1. V₂AlC/AlN(0001) contact: ML-r²SCAN with HSE06 band edges (remark: this method failed a lab check) electron barrier 2.61 eV
2. TiRe on AlN(000-1): ML-r²SCAN with HSE06 band edges (remark: this method failed a lab check) electron barrier 2.40 eV
3. YRh₅/InGaP₂(110) contact: ML-r²SCAN with HSE06 band edges (remark: this method failed a lab check) electron barrier 0.82 eV
4. TiZn₃/Si(110) contact, with P segregation: ML-r²SCAN with HSE06 band edges (remark: this method failed a lab check) electron barrier 0.31 eV
5. PdGa on Ge(110): ML-r²SCAN with HSE06 band edges (remark: this method failed a lab check) electron barrier 0.61 eV
6. TiPdGe/Ge(111) contact: ML-r²SCAN with HSE06 band edges (remark: this method failed a lab check) electron barrier 0.56 eV
7. NbRh₃/SiGe(110) contact: ML-r²SCAN with HSE06 band edges (remark: this method failed a lab check) electron barrier 0.76 eV
8. Mo₃P/Si(111) contact, with Be segregation: ML-r²SCAN with HSE06 band edges (remark: this method failed a lab check) electron barrier 0.51 eV
9. Zr₅Ge₃/c-BN(001) contact: ML-r²SCAN with HSE06 band edges (remark: this method failed a lab check) electron barrier 3.18 eV
10. Hf2Pd on Si(110): ML-r²SCAN with HSE06 band edges (remark: this method failed a lab check) electron barrier 0.33 eV
11. VPt₃/InGaP₂(001) contact: ML-r²SCAN with HSE06 band edges (remark: this method failed a lab check) electron barrier 0.85 eV
12. Er₂Pt/CdZnTe₂(001) contact: ML-r²SCAN with HSE06 band edges (remark: this method failed a lab check; 4f levels left out) electron barrier 0.28 eV
13. ScGe/N-terminated diamond(111) contact: ML-r²SCAN with HSE06 band edges (remark: this method failed a lab check) electron barrier 1.30 eV
14. ErAu₂/ZnSe(110) contact: ML-r²SCAN with HSE06 band edges (remark: this method failed a lab check; 4f levels left out) electron barrier 0.56 eV
15. Zr₂Pd/Ga₂AsP(001) contact: ML-r²SCAN with HSE06 band edges (remark: this method failed a lab check) electron barrier 0.87 eV
16. ZrVSi/ZnSe(110) contact: ML-r²SCAN with HSE06 band edges (remark: this method failed a lab check) electron barrier 0.65 eV
17. LaSn₃/CdS(101̄0) contact: ML-r²SCAN with HSE06 band edges (remark: this method failed a lab check) electron barrier -0.10 eV
18. TiGa₃/Ge(100) contact: ML-r²SCAN with HSE06 band edges (remark: this method failed a lab check) electron barrier 0.51 eV
19. HfPd₃/GaN(101̄0) contact: ML-r²SCAN with HSE06 band edges (remark: this method failed a lab check) electron barrier 0.94 eV
20. V₃Ir/diamond(111) contact: ML-r²SCAN with HSE06 band edges (remark: this method failed a lab check) electron barrier 3.92 eV
21. ScPd on Cd2SeTe(110): ML-r²SCAN with HSE06 band edges (remark: this method failed a lab check) electron barrier -0.31 eV
22. PtTe₂/Ge(111) contact: ML-r²SCAN with HSE06 band edges (remark: this method failed a lab check) electron barrier 0.58 eV
23. Zr₂Ni/H-terminated diamond(110) contact: ML-r²SCAN with HSE06 band edges (remark: this method failed a lab check) electron barrier 4.49 eV
24. NiGe/GaN(101̄0) contact: ML-r²SCAN with HSE06 band edges (remark: this method failed a lab check) electron barrier 1.05 eV
25. Co₂Si/4H-SiC(0001̄) contact: ML-r²SCAN with HSE06 band edges (remark: this method failed a lab check) electron barrier 1.38 eV
26. YCu₂/Si(110) contact: ML-r²SCAN with HSE06 band edges (remark: this method failed a lab check) electron barrier 0.40 eV
27. NiSi on 3C-SiC(110): ML-r²SCAN with HSE06 band edges (remark: this method failed a lab check) electron barrier 0.63 eV
28. ZrC/InGaP₂(110) contact: ML-r²SCAN with HSE06 band edges (remark: this method failed a lab check) electron barrier 0.68 eV
29. HfH₂/AlN(101̄0) contact: ML-r²SCAN with HSE06 band edges (remark: this method failed a lab check) electron barrier 2.29 eV
30. YSe on InAlAs2(001): ML-r²SCAN with HSE06 band edges (remark: this method failed a lab check) electron barrier 0.59 eV
31. WN/4H-SiC(0001) contact: ML-r²SCAN with HSE06 band edges (remark: this method failed a lab check) electron barrier 0.95 eV
32. Ni₂In₃/Si(111) contact, with Te segregation: ML-r²SCAN with HSE06 band edges (remark: this method failed a lab check) electron barrier 0.40 eV